Estimated by a model fitted to DFT

Within ML-estimated r²SCAN+rVV10, cubic LuIr₂(100) on a cubic Li(100) substrate is found to have a work of separation per unit area of 2.79 J/m^2.

Within ML-estimated r²SCAN+rVV10, tetragonal La₂Pd₂O₅(100) on a trigonal SnSe₂(0001) substrate is found to have a work of separation per unit area of 0.45 J/m^2.

Within ML-estimated r²SCAN+rVV10, tetragonal TiAl₃(101) on an orthorhombic K₂Se₃(110) substrate (remark: this method failed a lab check: work of separation) is found to have a work of separation per unit area of 1.81 J/m^2.

Within ML-estimated r²SCAN+rVV10, Au(111) on Na2O(111) (antifluorite structure) (remark: this method failed a lab check: a work of adhesion's change between two substrates) is found to have an interface separation energy of 0.69 J/m^2.

orthorhombic ScSi(111) on a hexagonal Cr₂AlC(0001) substrate was studied in ML-estimated r²SCAN+rVV10, where its work of separation per unit area equals 3.87 J/m^2.

Within ML-estimated r²SCAN+rVV10, tetragonal Nb₅Si₃(100) on a tetragonal HfO₂(001) substrate (remark: this method failed a lab check: work of separation) is found to have a work of separation per unit area of 2.07 J/m^2.

the RuAl(110)/N-terminated Ta₂N(0001) (ε-Fe2N structure) interface was studied in ML-estimated r²SCAN+rVV10 (remark: this method has passed no lab check, and failed one on pairs that react), where its interface separation energy equals 2.86 J/m^2.

cubic TmTl(100) on a cubic C(100) substrate was studied in ML-estimated r²SCAN+rVV10 (remark: this method failed a lab check: work of separation), where its work of separation per unit area equals 4.39 J/m^2.

hexagonal NiSb(101̄0) on a tetragonal Ti₃Ge(101) substrate was studied in ML-estimated r²SCAN+rVV10, where its work of separation per unit area equals 2.64 J/m^2.

Within ML-estimated r²SCAN+rVV10, tetragonal Zr₂Si(101) on a hexagonal GaN(112̄0) substrate (remark: this method failed a lab check: work of separation) is found to have a work of separation per unit area of 2.49 J/m^2.

Within ML-estimated r²SCAN+rVV10, orthorhombic Pd₂B(110) on a cubic CeO₂(110) substrate (remark: this method failed a lab check: work of separation) is found to have a work of separation per unit area of 1.17 J/m^2.

cubic Nb(110) on a trigonal Mg₃Sb₂(101̄1) substrate was studied in ML-estimated r²SCAN+rVV10 (remark: this method failed a lab check: work of separation), where its work of separation per unit area equals 2.09 J/m^2.

P-62m Pt2Ge(11-21) on P4/mmm TiAl(101) was studied in ML-estimated r²SCAN+rVV10, where its work of separation per unit area equals 4 J/m^2.

tetragonal CoGa₃(111) on a cubic SrCl₂(111) substrate was studied in ML-estimated r²SCAN+rVV10 (remark: this method failed a lab check: work of separation), where its work of separation per unit area equals 0.39 J/m^2.

Within ML-estimated r²SCAN+rVV10, orthorhombic TaNi₃(001) on a rhombohedral BaSnF₆(112̄0) substrate (remark: this method failed a lab check: work of separation) is found to have a work of separation per unit area of 0.54 J/m^2.

orthorhombic NiSb₂(101) on a cubic Al(111) substrate was studied in ML-estimated r²SCAN+rVV10, where its work of separation per unit area equals 1.34 J/m^2.

hexagonal PdTe(101̄0) on an orthorhombic ScGe₂(010) substrate was studied in ML-estimated r²SCAN+rVV10, where its work of separation per unit area equals 1.56 J/m^2.

tetragonal HfO₂(001) on a rhombohedral Sb₂Te₃(0001) substrate was studied in ML-estimated r²SCAN+rVV10, where its work of separation per unit area equals 0.37 J/m^2.

Within ML-estimated r²SCAN+rVV10, orthorhombic ZrSi(111) on a hexagonal Mg(101̄0) substrate is found to have a work of separation per unit area of 1.69 J/m^2.

Within ML-estimated r²SCAN+rVV10, I-4 Cu2ZnGeTe4(001) on Fm-3m BaO(100) is found to have a work of separation per unit area of 0.99 J/m^2.

cubic YMg(110) on a cubic ZrN(100) substrate was studied in ML-estimated r²SCAN+rVV10, where its work of separation per unit area equals 2.24 J/m^2.

F-43m LiAlSi(110) on P4/nmm LaCuOSe(100) was studied in ML-estimated r²SCAN+rVV10, where its work of separation per unit area equals 1.13 J/m^2.

rhombohedral Pt₃Te₄(0001) on a rhombohedral KNdTe₂(101̄4) substrate was studied in ML-estimated r²SCAN+rVV10 (remark: this method failed a lab check: work of separation), where its work of separation per unit area equals 0.43 J/m^2.

Within ML-estimated r²SCAN+rVV10, I41/amd TbPO4(100) on P-3m1 CaMg2N2(0001) is found to have a work of separation per unit area of 1.03 J/m^2.